the interface of In₀.₁₂₅Al₀.₀₆₂₅Ga₀.₈₁₂₅As with GaAsP (43.75% P), coherently strained to (001)-oriented InP was studied in ML-HSE06 + spin-orbit coupling (remark: this method failed a lab check), where its conduction-band edge of GaAs₀.₅₆₂₅P₀.₄₃₇₅ above that of In₀.₁₂₅Al₀.₀₆₂₅Ga₀.₈₁₂₅As equals 0.27 eV.
Within an ML model of the study of a defect (r2SCAN, against HSE06's band edges), a Be_Ge center in MgBe₇Ge₈As₉P₇ (space group No. 164) (remark: further charges may be stable) is found to have an E_form (mid-gap Fermi level, growth conditions favoring the defect) of 0.39 eV.
Within ML-r2SCAN+rVV10 with HSE06 band edges, the Hf(0001)–LiCl(110) (rock salt structure) interface is found to have a ΦBn of 2.75 eV.
the hexagonal SrCuAs(0001)/tetragonal SnO(001) interface was studied in ML-r2SCAN+rVV10 with HSE06 band edges, where its valence-band edge of SrCuAs above that of SnO equals 0.65 eV.
Within ML-r2SCAN, HfNb7Al4 (space group C2/m) is found to have a room-temperature resistivity of 78 μΩ-cm.
a (010)-oriented K₂ZnSiO₄ surface (space group No. 31) was studied in ML-r2SCAN+U, where its ionization potential (IP) equals 3.78 eV.
Within ML-r2SCAN, SrCaAs₂Rh₂ (space group No. 194) is found to have a bulk modulus B0 of 82 GPa.
Within ML-r2SCAN+rVV10, GeMo₂N₄ (space group No. 38) is found to have an estimated bandgap of 0.00 eV.
amorphous Si40Ti38La18Zr4 oxide was studied in ML-r2SCAN+rVV10 (remark: a learned potential made the glass), where its mass density equals 3.84 g/cm³.
Within ML-r2SCAN+rVV10, BaTh₂Se₅ (space group No. 14) is found to have a bulk modulus B0 of 62 GPa.
A Si_Mg center in MgTiO₃ (space group No. 148) was studied in ML-DD-RSH-CAM (remark: further charges may be stable), where its transition level ε(+/0) measured from the VBM equals 5.33 eV.
A dilute Si solute in Pt (space group P63/mmc) was studied in ML-r2SCAN, where its ΔH_sol (elemental solute reference) equals -1.54 eV.